Estimates for ideal, clean interfaces

surrogate r²SCAN+rVV10 predicts that cubic K2SnCl6 (110) covered by cubic V3Sb (110) (remark: this method failed a lab check: work of separation) has a work of separation of 2.15 J m-2.